Machine-learning estimates, not calculations

hexagonal MoTe<sub>2</sub>(0001)/cubic GaSb(100) was studied in estimated r2SCAN+rVV10, where its work of separation W<sub>sep</sub> equals 0.29 J m⁻².
Within estimated r2SCAN+rVV10, cubic ScPdSb(110)/cubic La<sub>2</sub>Hf<sub>2</sub>O<sub>7</sub>(110) is found to have a work of separation W<sub>sep</sub> of 1 J m⁻².
Cmcm TaB(010) on Pbcn Mo2C(010) was studied in estimated r2SCAN+rVV10, where its work of separation W<sub>sep</sub> equals 5.33 J m⁻².
hexagonal LaCu<sub>2</sub>(10-11)/orthorhombic ZrGe<sub>2</sub>(010) was studied in estimated r2SCAN+rVV10, where its work of separation W<sub>sep</sub> equals 2.73 J m⁻².